Output of a DFT surrogate (not calculations).

Compound; Theory; Free energy change per solute atom on segregation from the bulk to grain boundaries [eV]
Os impurity in Pt at T = 650 K; ML-r²SCAN; 0.0
Mg impurity in Ta at T = 700 K; ML-r²SCAN; -0.6
B impurity in W at T = 850 K; ML-r²SCAN; -3.4
K impurity in Ir at T = 600 K; ML-r²SCAN; -2.1
S impurity in W at T = 600 K; ML-r²SCAN; -2.9
S in Al at 500 K; ML-r²SCAN; -1.1
Ba impurity in Cu at T = 450 K; ML-r²SCAN; -2.3
Zr impurity in Ru at T = 800 K; ML-r²SCAN; -0.6
Cr impurity in Pd at T = 500 K; ML-r²SCAN; -0.1
K impurity in Ti at T = 600 K; ML-r²SCAN; -0.5
Au in Ni at 550 K; ML-r²SCAN; -0.6
Si in Co at 500 K; ML-r²SCAN; -0.3